Values estimated by a neural network for materials that may not exist (not calculations)

We ran ML-r2SCAN and HSE06 on SnAlCuS4 in I-4 and found that its electronic contribution to the dielectric constant is 5.87.